Estimated by a model fitted to DFT

compound	system	theory	association energy ((Co_i–O_i)^{•} formed from Co_i^{•} + O_i^{×}, isolated defects minus complex) [eV]
monoclinic hafnia	Co–O defect pair (Co_i–O_i)	surrogate HSE06	1.32